Predictions of a model fitted to DFT for real and hypothetical materials (not simulated directly)

At the ML-r²SCAN+rVV10 level, hexagonal K3Ba3As2P [P-62m, #189] shows a hole mass of 0.69 m_e.
At the ML-r2SCAN level, orthorhombic LaCoH6 [Immm, #71] shows a hole mass of 3.3 m_e.
According to ML-r2SCAN, trigonal Na9ScZnCrH27Ru3 [P312, #149] has a hole mass of 29.7 m_e.
At the ML-r2SCAN level, hexagonal gadolinium orthogallate [P63/mmc, #194] shows a hole mass of 1.84 m_e.
At the ML-HSE06 with spin-orbit coupling where it matters, averaged at 300 K, over all directions level, monoclinic Na3Pb2US6 [C2/m, #12] shows a mean hole mass in HSE06 of 1.20 mₑ.
At the ML-r²SCAN+U level, BaTi2O4 [Pmmn] shows a hole mass of 6.0 m_e.
According to ML-r2SCAN, rhombohedral rubidium zirconium phosphate [R-3c, #167] has a hole mass of 3.09 m_e.
According to ML-r2SCAN, tetragonal Cd2MgTe2F2 [P-4m2, #115] has a hole mass of 0.64 m_e.
According to ML-r²SCAN+rVV10, tetragonal Sr4Sb2O [I4/mmm, #139] has a hole mass of 0.50 m_e.
According to ML-r2SCAN, tetragonal MgCr5Mo2O15 [I-4, #82] has a hole mass of 8.5 m_e.
At the ML-r²SCAN+rVV10 level, monoclinic Tl5Sb5Se4S6 [C2/m, #12] shows a hole mass of 0.41 m_e.
At the ML-r²SCAN+rVV10 level, hexagonal Ba6BeSnTe3N8 [P63mc, #186] shows a hole mass of 1.69 m_e.
At the ML-r²SCAN+rVV10 level, triclinic C13H9IN2O2 [P-1, #2] shows a hole mass of 6.4 m_e.
At the ML-r²SCAN+rVV10 level, triclinic CH8N10 [P-1, #2] shows a hole mass of 13.1 m_e.
According to ML-r2SCAN, BiSnF5 [C2/c] has a hole mass of 2.03 m_e.
At the ML-r2SCAN level, trigonal MgTiTeO6 [P-31c, #163] shows a hole mass of 4.4 m_e.
At the ML-r2SCAN level, tetragonal Ba2NiAg2F12 [I41md, #109] shows a hole mass of 8.1 m_e.
At the ML-r²SCAN+rVV10 level, monoclinic Y2Co2Se5 [Cm, #8] shows a hole mass of 1.57 m_e.
At the ML-r2SCAN level, rhombohedral disodium calcium diphosphate [R32, #155] shows a hole mass of 5.3 m_e.
At the ML-r2SCAN level, rhombohedral Cs2Pt(BO3)2 [R-3m, #166] shows a hole mass of 3.3 m_e.
At the ML-r²SCAN+rVV10 level, monoclinic Rb2K3InBr6 [C2/m, #12] shows a hole mass of 6.4 m_e.
According to ML-r2SCAN, Zn4Cd2Ge3O12 [P4122] has a hole mass of 4.4 m_e.
At the ML-r2SCAN level, Rb2Rh2NpS6 [C2/m] shows a hole mass of 8.8 m_e.
At the ML-r²SCAN+rVV10 level, Sr4LiBiTe2S [Pmma] shows a hole mass of 0.49 m_e.